At the ML-r2SCAN shifted to the HSE06 gap level, CeF8Mg2 (C2/m, #12) shows an ideal PCE at 0.5 μm absorber thickness (direct transitions only) of 0 %.
At the ML-r2SCAN+rVV10 shifted to the HSE06 gap level, GaSSe (P1, #1) shows an ideal PCE at 0.5 μm absorber thickness (direct transitions only) of 18 %.
At the ML-r2SCAN shifted to the HSE06 gap level, Cr2O18Sr6TiZr3 (P-42_1c, #114) shows an ideal PCE at 0.5 μm absorber thickness (direct transitions only) of 8 %.
At the ML-r2SCAN shifted to the HSE06 gap + spin-orbit coupling level, CoNb3O24P6 (R3, #146) shows an ideal PCE at 0.5 μm absorber thickness (direct transitions only) of 2 %.
At the ML-r2SCAN shifted to the HSE06 gap level, Rb6Zn3Cu9As8O35 (Cm) shows an ideal PCE at 0.5 μm absorber thickness (direct transitions only) of 1 %.
According to ML-r2SCAN+rVV10 shifted to the HSE06 gap, C12H12CdI2N2 (C2/c, #15) has an ideal PCE at 0.5 μm absorber thickness (direct transitions only) of 1 %.
According to ML-r2SCAN shifted to the HSE06 gap, ScZr3F15 (R3m) has an ideal PCE at 0.5 μm absorber thickness (direct transitions only) of 0 %.
At the ML-r2SCAN shifted to the HSE06 gap level, CeHI3KO10 (P-1, #2) shows an ideal PCE at 0.5 μm absorber thickness (direct transitions only) of 0 %.
According to ML-r2SCAN shifted to the HSE06 gap, Na2SiOS2 (Cmc21) has an ideal PCE at 0.5 μm absorber thickness (direct transitions only) of 0 %.
At the ML-r2SCAN+U shifted to the HSE06 gap level, CrFe4HO8 (C2/m, #12) shows an ideal PCE at 0.5 μm absorber thickness (direct transitions only) of 6 %.
According to ML-r2SCAN shifted to the HSE06 gap, Ba5O6Sn (C2/m, #12) has an ideal PCE at 0.5 μm absorber thickness (direct transitions only) of 3 %.
At the ML-r2SCAN+rVV10 shifted to the HSE06 gap level, C24H32MgN4O14S2 (P-1, #2) shows an ideal PCE at 0.5 μm absorber thickness (direct transitions only) of 0 %.
At the ML-r2SCAN+rVV10 shifted to the HSE06 gap level, Cl7K2Mg2Rb (I4/mmm, #139) shows an ideal PCE at 0.5 μm absorber thickness (direct transitions only) of 0 %.
According to ML-r2SCAN shifted to the HSE06 gap, AlSbF6 (Fm-3m) has an ideal PCE at 0.5 μm absorber thickness (direct transitions only) of 0 %.
At the ML-r2SCAN+rVV10 shifted to the HSE06 gap level, K3PaTe4 (Cmmm) shows an ideal PCE at 0.5 μm absorber thickness (direct transitions only) of 22 %.
At the ML-r2SCAN shifted to the HSE06 gap level, CuHf2Se5Tl (Cmcm, #63) shows an ideal PCE at 0.5 μm absorber thickness (direct transitions only) of 28 %.
At the ML-r2SCAN+rVV10 shifted to the HSE06 gap level, Fr2CeDyS4 (P-3m1) shows an ideal PCE at 0.5 μm absorber thickness (direct transitions only) of 5 %.
According to ML-r2SCAN shifted to the HSE06 gap, strontium zincate (SrZnO2) (Pnma, #62) has an ideal PCE at 0.5 μm absorber thickness (direct transitions only) of 0 %.
According to ML-r2SCAN+U+rVV10 shifted to the HSE06 gap, Cl44NP2Rb3W14 (P-1, #2) has an ideal PCE at 0.5 μm absorber thickness (direct transitions only) of 24 %.
At the ML-r2SCAN shifted to the HSE06 gap level, Cs2O11Sn5 (C2/m, #12) shows an ideal PCE at 0.5 μm absorber thickness (direct transitions only) of 0 %.
At the ML-r2SCAN+rVV10 shifted to the HSE06 gap level, BrF6RbTc (P-1, #2) shows an ideal PCE at 0.5 μm absorber thickness (direct transitions only) of 1 %.
According to ML-r2SCAN+rVV10 shifted to the HSE06 gap, Fr2I6IrK (Fm-3m, #225) has an ideal PCE at 0.5 μm absorber thickness (direct transitions only) of 4 %.
At the ML-r2SCAN+rVV10 shifted to the HSE06 gap level, Ca2HfSe5Zn (Cmc2_1, #36) shows an ideal PCE at 0.5 μm absorber thickness (direct transitions only) of 20 %.
At the ML-r2SCAN+rVV10 shifted to the HSE06 gap level, AgBiP2S6 (P2_1, #4) shows an ideal PCE at 0.5 μm absorber thickness (direct transitions only) of 9 %.